Estimates for ideal, clean interfaces

| Crystal | Theory | Remark | Interface separation energy [J/m^2] |
|---|---|---|---|
| Pm-3m TmIn3(110) on Fm-3m K2SiF6(110) | surrogate r²SCAN+rVV10 | this method failed a lab check: work of separation | 0.5 |